Estimates, from a fitted model

Hint: Ca3Co1.57Ni0.43O6 has an ML-estimated optical dielectric constant of 4.2. Hint: RbCoI3 has an ML-estimated optical dielectric constant of 4.0. Hint: Al0.41In0.05Ga0.486Mn0.054N has an ML-estimated optical dielectric constant of 5.0.